Machine-learning estimates, not calculations

3C-SiC, Cl on the Si sublattice with C substituting for Si as its nearest neighbour by ML-HSE06 (remark: shallow levels aren't counted) → energy of the +2/+1 transition below the conduction band bottom 1.03 eV